Machine-learning estimates for known or invented materials (not calculations):

With ML-HSE06+SOC, we obtain for In0.5Ga0.5As0.8125P0.1875/In0.4375Al0.5625As on GaSb(001) (remark: this method failed a lab check) an electron barrier from the first layer into the second of 0.52 eV.
Calculations on BaGa2Sb2O7 (space group R32) with ML-DD-r²SCANH with spin-orbit coupling yield an estimated band gap of 5.63 eV.
Calculations on GaSiNbO<sub>6</sub>(110) surface (space group #102) with ML-r²SCAN+rVV10 yield an ionization energy of 7.88 eV.
With ML-r²SCAN+U, we obtain for SrFe<sub>2</sub>Ti<sub>2</sub>(PO<sub>4</sub>)<sub>6</sub> (space group #10) a mean electron effective mass of 8.0 m_e.
With ML-r²SCAN, we obtain for NiCu<sub>4</sub>(101) surface (space group #87) a surface energy of 2.00 J/m2.
With ML-r²SCAN+rVV10, we obtain for Mg<sub>2</sub>GaCr<sub>3</sub>S<sub>8</sub> (space group #166) (temperature: 300) a mean lattice thermal conductivity with one isotope of each element at 300 K by the Boltzmann equation in r2SCAN of 11.3 W/(m K).
Calculations on the S<sub>Cl</sub> defect in Be<sub>2</sub>Pt<sub>7</sub>Cl<sub>6</sub> (space group #58) with ML-r²SCAN+rVV10 with HSE06 band edges (remark: further charges may be stable) yield a transition level above valence band (+1/0) of 0.15 eV.
With ML-r²SCAN, we obtain for LiH2As3O9 (space group P21/c) an estimated band gap of 3.98 eV.